Surrogate-model predictions

## α-quartz GeO2 (P3121), La on Ge's site next to S on O's site
estimated HSE06 results
binding energy (positive if they attract) (La_Ge(0) + S_O(0) → La_Ge–S_O(0)): 1.48 eV

## zinc-blende BAs, diffusing Br interstitials in the +1 charge state
ML-predicted r2SCAN results
energy barrier for diffusion (excluding formation): 1.6 eV

## monoclinic ZrO2, In-on-Zr substitution as a nearest neighbour of a single Ta atom replacing Zr
ML-predicted HSE06 results
remark: shallow levels aren't counted
+1/0 thermodynamic level (from VBM): 0.4 eV

## α-Al2O3, complex of a C atom occupying an Al site and a Cu_i interstitial
surrogate HSE06 results
reaction energy gain for C_Al(-3) + Cu_i(+1) → C_Al–Cu_i(-2): 4.01 eV

## SiC, +2 state of interstitial As atoms, 4H
surrogate r2SCAN results
hopping barrier for long-range diffusion: 2.27 eV

## monoclinic Ga2O3, Ti-on-Ga substitution and a single C interstitial on neighbouring sites
ML-HSE06 results
remark: shallow levels aren't counted
ε(+2/+1) − E_V: 2.61 eV

## TiO2, Sn interstitial carrying total charge 0, rutile
ML-estimated r2SCAN results
migration energy: 1.26 eV

## wurtzite GaN, diffusing F interstitials in charge state +1
ML-predicted r2SCAN results
kinetic barrier to long-range diffusion: 1.63 eV

## polar orthorhombic HfO2 (Pca21), Al on Hf's site next to B on Hf's site
ML-HSE06 results
binding energy of the neutral pair: 1.25 eV

## zinc-blende GaAs, diffusing P interstitials with charge +3
surrogate r2SCAN results
migration enthalpy: 1.32 eV

## diamond cubic Si (Fd-3m), interstitial Na in the first coordination shell of the N interstitial
surrogate HSE06 results
binding energy of the pair in charge state +1: 0.6 eV

## wurtzite ZnO, complex of a Ni atom occupying a Zn site and Zn replacing an O atom
ML-predicted HSE06 results
binding energy evaluated at the valence band's top: 0.47 eV

## sinoite (Si2N2O), Ca replacing a Si atom next to a Si vacancy
surrogate HSE06 results
complex binding energy for total charge -5: -1.48 eV

## β-trisilicon tetranitride, vanadium interstitial complexed with a C substitutional on N
surrogate HSE06 results
E_bind (positive = bound) for C_N (q = -1) + vanadium_i (q = 0) -> (C_N-vanadium_i) (q = -1): 0.48 eV

## cubic In2O3, H_i-H_i pair
estimated HSE06 results
binding energy (positive if they attract) (Fermi level at mid-gap): -0.28 eV

## h-BN, Ag substituting for B next to a vacant B site
surrogate HSE06 results
remark: shallow levels aren't counted
thermodynamic 0/-1 level above the valence band: 1.74 eV

## HfZrO4 (Pc), nearest-neighbor pair of substitutional Sr on the Hf sublattice and P replacing an O atom, an ordered alloy
estimated HSE06 results
binding energy of the complex formed via P_O(+1) + Sr_Hf(-2) → P_O–Sr_Hf(-1): 0.82 eV

## 2H-WS2 (P63/mmc), complex of Al substituting for W and a vacancy on the S site
surrogate HSE06 results
remark: shallow levels aren't counted
location of ε(-1/-2) above the valence band edge: 0.5 eV

## rhombohedral LaAlO3 (R-3c), single Zn atom replacing La and a single P atom replacing La side by side
ML-predicted HSE06 results
binding energy of the pair in charge state +2: 0.76 eV

## 2H-MoS2, substitutional Ni on the Mo sublattice beside a N_S substitution
estimated HSE06 results
reaction energy gain for N_S(-1) + Ni_Mo(-1) → N_S–Ni_Mo(-2): -0.3 eV

## diamond, B_C substitutional defect directly beside an interstitial Li atom
ML-HSE06 results
pair binding energy for a Fermi level at the valence band's top: 1.53 eV

## zinc-blende ZnS (F-43m), Sc on Zn's site next to Te on S's site
ML-estimated HSE06 results
remark: shallow levels aren't counted
thermodynamic charge transition level (+1/0) from the valence band: 3.03 eV

## alpha-quartz SiO2 (P3221), I on O's site next to S on O's site
ML-predicted HSE06 results
charge-conserving binding energy for I_O(+1) + S_O(+1) → I_O–S_O(+2): -0.07 eV

## cubic Y2O3 (Ia-3), Zr_Y substitutional defect and one Be atom in place of a host Y atom on neighbouring sites
estimated HSE06 results
binding energy of the pair in charge state -2: 0.3 eV